Estimates, from a fitted model

# ML-estimated volume per atom V₀ [Å³]; ML-estimated bulk modulus [GPa]; ML-estimated melting temperature [kelvins]; ML-estimated enthalpy of formation [eV per atom]; ML-estimated Vickers hardness [GPa]
CoAsP: 14.2 160 1394 -0.41 11
Na6S2O8BrF [Fm-3m]: 14.7 41 1055 -2.12 1.4
SrSb$_{2}$Pt$_{6}$: 19.0 130 1551 -0.51 3.5
Na$_{5}$TaO$_{4.6}$S$_{0.4}$: 14.9 54 1290 -2.23 2.8
S8O23: 13.9 11 283 -1.21 2.0
SrFeRhO$_{4}$: 12.0 140 1594 -1.93 7.5
Cd$_{4}$LaPd$_{2}$: 21 80 1163 -0.53 3.4
TlISe: 34 18 619 -0.33 0.47